Q: What does ML-DFT-r2SCAN give for the LaCeSb4 (110) surface [F-43m, no. 216]?
A: The surface energy is 0.67 J/m2.

Task: estimate the ML-DFT-r2SCAN result for ScGaSn3TeO12 [Cmmm] (at 300 K).
Answer: isotopically pure lattice thermal conductivity 20.6 W/(m K)

Task: estimate the ML model of a dielectric-dependent hybrid with spin–orbit coupling result for the β-AlInO3/β-Al0.25In0.25Ga1.5O3 heterojunction on β-AlIn0.25Ga0.75O3(001) (remark: this method failed a lab check).
Answer: hole barrier from the first layer into the second 0.13 eV

Q: What does ML-G0W0 with spin-orbit coupling give for Li6H9SeS2N3 [C2/m, no. 12]?
A: The estimated band gap is 5.55 eV.